Properties predicted by machine learning (not simulated directly)

formula  symmetry  theory  result
monoclinic Mg$_{2}$Cd$_{2}$Te$_{3}$Se  #5  ML-r2SCAN  electronic part of the relative permittivity at the r²SCAN level 5.9
monoclinic K$_{2}$Y$_{2}$B$_{2}$TeO$_{10}$  #8  ML-r2SCAN  high-frequency dielectric constant ε$_{∞}$ 3.1
tetragonal CaB$_{2}$C$_{2}$  #140  ML-r2SCAN  electronic part of the relative permittivity at the r²SCAN level 12
monoclinic BaBiO$_{3}$  #14  ML-r2SCAN  high-frequency dielectric constant ε$_{∞}$ 9
cubic Ag$_{3}$CrO$_{4}$F  #215  ML-r2SCAN  electronic part of the relative permittivity at the r²SCAN level 5.3
monoclinic K$_{9}$Cu$_{3}$S$_{2}$O$_{6}$F$_{22}$  #15  ML-HSE06  high-frequency dielectric constant ε$_{∞}$ 2.0
triclinic Sc$_{2}$TlCr$_{3}$O$_{12}$F$_{3}$  #2  ML-HSE06  high-frequency dielectric constant ε$_{∞}$ 3.4
tetragonal Ba$_{4}$SbPO  #107  ML-r²SCAN and r²SCAN+rVV10  high-frequency dielectric constant ε$_{∞}$ 7.6
hexagonal LaAl$_{3}$C$_{3}$  #194  ML-r2SCAN  high-frequency dielectric constant ε$_{∞}$ 12
YAl6ZnO13  Pm  ML-r2SCAN  high-frequency dielectric constant ε$_{∞}$ 4.0
orthorhombic Be$_{2}$B$_{2}$O$_{5}$  #36  ML-HSE06  high-frequency dielectric constant ε$_{∞}$ 2.9
BaAu3GaS4  P212121  ML-HSEsol  high-frequency dielectric constant ε$_{∞}$ 6.1